Values estimated by a neural network for known or invented materials:

crystal; symmetry; case; functional; remark; result
SnBi3Mo3Pt3 intermetallic; Cmcm, no. 63; (131) face; ML-r2SCAN+rVV10; -; WF 4.37 eV
TaGe2/ZnO(000-1) metal-semiconductor junction; -; -; ML-DFT (r2SCAN); -; interfacial energy 0.91 J/m^2
In2AsSb; I-42d; As and In on each other's sites, charge: 0; ML-r2SCAN+rVV10; -; energy cost of swapping two nearby atoms 2.84 eV
lutetium tantalum oxide LuTaO4; C2/c, no. 15; Ta-on-Lu antisite; ML-DD-RSH-CAM; further charges may be stable; trap level E_t − E_v (+/0) 5.82 eV
V2Be17 intermetallic; R-3m, no. 166; -; ML-DFT (PBEsol); -; shear modulus G 149 GPa
ScHfTiRu3 intermetallic; Amm2, no. 38; (001) face; an ML model of the study of adsorption in HSE06 (starting from r2SCAN's structures); -; E_ad of S using HSE06 -3.07 eV
Sr3Ag2Ga9 intermetallic; Immm, no. 71; (013) face; an ML model of the study of adsorption in HSE06 (starting from r2SCAN's structures); -; E_ad of H using HSE06 -0.25 eV
MgNiIn4 intermetallic; I4/mcm, no. 140; (111) face; ML-r2SCAN+rVV10; -; WF 4.01 eV
Si3Ge–CaTiO3 interface; -; -; ML-r2SCAN with hybrid band edges; "a learned potential made the glass; this method failed a lab check"; conduction band discontinuity ΔE_c (positive if higher in CaTiO3) 1.24 eV
lanthanum titanium nitride La3TiN4; Pmn2_1, no. 31; -; ML-DFT (r2SCAN); -; intraband plasma frequency 1.41 eV
amorphous SiO2/HfO2 with an oxide layer of Te; -; -; ML-DFT (r2SCAN); "a learned potential made the glass; this method failed a lab check; the HfO2 is largely crystalline"; ΔVt -0.913 V
GaAs–BO1.09N0.27 interface; -; -; ML-r2SCAN with hybrid band edges; "a learned potential made the glass; this method failed a lab check"; conduction band discontinuity ΔE_c (positive if higher in B1O1.09N0.27) 4.02 eV